Estimates for ideal, clean interfaces

Task: estimate the ML-estimated r²SCAN+rVV10 result for the trigonal Ti$_2$O(0001)/cubic V$_3$Ge(100) interface.
Answer: interfacial work of separation 4.39 J/m²

Q: What does ML-estimated r²SCAN+rVV10 give for Pm-3m VRh3(100) on I-42m Ag2ZnSnS4(103) (remark: this method failed a lab check: work of separation)?
A: The interfacial work of separation is 3.16 J/m².

Q: What does ML-estimated r²SCAN+rVV10 give for Ir(001)/SrF$_2$(110) (remark: this method failed a lab check: a work of adhesion's change between two substrates)?
A: The interfacial work of separation is 0.58 J/m².

Task: estimate the ML-estimated r²SCAN+rVV10 result for the Pu2C3-type Y$_2$C$_3$(100)/rock-salt NiO(100) interface (remark: this method failed a lab check: work of separation).
Answer: interfacial work of separation 1.31 J/m²

Q: What does ML-estimated r²SCAN+rVV10 give for the rhombohedral LaAlO$_3$(10$\bar{1}$4)/orthorhombic OsAs$_2$(010) interface?
A: The interfacial work of separation is 0.92 J/m².

Q: What does ML-estimated r²SCAN+rVV10 give for the hexagonal Pd$_2$Ge(11$\bar{2}$1)/tetragonal CuAl$_2$(211) interface?
A: The interfacial work of separation is 2.63 J/m².

Q: What does ML-estimated r²SCAN+rVV10 give for the cubic SrPd$_2$(100)/monoclinic Co$_2$Al$_9$(001) interface?
A: The interfacial work of separation is 3.07 J/m².

Task: estimate the ML-estimated r²SCAN+rVV10 result for the anti-ThCr2Si2-type La$_2$BiO$_2$(103)/hexagonal Mg(0001) interface.
Answer: interfacial work of separation 0.9 J/m²

Task: estimate the ML-estimated r²SCAN+rVV10 result for the cubic CeO$_2$(111)/cubic PbTe(100) interface.
Answer: interfacial work of separation 0.56 J/m²

Task: estimate the ML-estimated r²SCAN+rVV10 result for the pyrochlore Bi$_2$Ir$_2$O$_7$(111)/trigonal Ni$_2$In$_3$(0001) interface.
Answer: interfacial work of separation 1.61 J/m²

Q: What does ML-estimated r²SCAN+rVV10 give for Cu$_3$Au(111)/B-terminated Mo$_2$B(001) (remark: this method has passed no lab check, and failed one on pairs that react)?
A: The interfacial work of separation is 3.23 J/m².

Q: What does ML-estimated r²SCAN+rVV10 give for I4/mmm TiGa3(112) on Fm-3m Ni(110)?
A: The interfacial work of separation is 4.28 J/m².

Task: estimate the ML-estimated r²SCAN+rVV10 result for F-43m AlAs(100) on Fm-3m CaTe(100).
Answer: interfacial work of separation 0.58 J/m²

Q: What does ML-estimated r²SCAN+rVV10 give for P4/mmm FeNi(100) on I4/mcm Mo5Si3(100)?
A: The interfacial work of separation is 4.8 J/m².

Task: estimate the ML-estimated r²SCAN+rVV10 result for the tetragonal CuGaS$_2$(110)/tetragonal TmOI(001) interface.
Answer: interfacial work of separation 0.23 J/m²

Task: estimate the ML-estimated r²SCAN+rVV10 result for the B2 TiTc(110)/hexagonal VB$_2$(10$\bar{1}$2) interface.
Answer: interfacial work of separation 4.74 J/m²

Q: What does ML-estimated r²SCAN+rVV10 give for C2/c BiO2(100) on Pnma K2SO4(100)?
A: The interfacial work of separation is 0.69 J/m².

Q: What does ML-estimated r²SCAN+rVV10 give for Im-3m Na(110) on P63/mmc Ru(0001)?
A: The interfacial work of separation is 1.55 J/m².

Q: What does ML-estimated r²SCAN+rVV10 give for La(001)/WSi$_2$(101) (remark: this method has passed no lab check, and failed one on pairs that react)?
A: The interfacial work of separation is 2.98 J/m².

Task: estimate the ML-estimated r²SCAN+rVV10 result for Fm-3m ThN(111) on P-3m1 TiSe2(0001).
Answer: interfacial work of separation 2.92 J/m²

Task: estimate the ML-estimated r²SCAN+rVV10 result for Mg(0001)/VC(110) (remark: this method has passed no lab check, and failed one on pairs that react).
Answer: interfacial work of separation 3.2 J/m²

Q: What does ML-estimated r²SCAN+rVV10 give for the trigonal TiS$_2$(0001)/cubic K$_2$O(111) interface?
A: The interfacial work of separation is 0.53 J/m².

Q: What does ML-estimated r²SCAN+rVV10 give for the fcc Au(100)/rhombohedral LiPb(11$\bar{2}$0) interface?
A: The interfacial work of separation is 1.99 J/m².

Q: What does ML-estimated r²SCAN+rVV10 give for Fm-3m ZrC(100) on F-43m CdS(110) (remark: this method failed a lab check: work of separation)?
A: The interfacial work of separation is 0.75 J/m².